# Properties predicted by machine learning for known or invented materials (not simulated directly)

Br/Pa site exchange in PaBr11 in P-1 (charge: 0) was studied in ML-r2SCAN+rVV10, where its close anti-site pair energy equals 2.35 eV.
Ge/N site exchange in ZnGe4N6 in Pnma (charge: 0) was studied in ML-r2SCAN+rVV10, where its close anti-site pair energy equals 5.86 eV.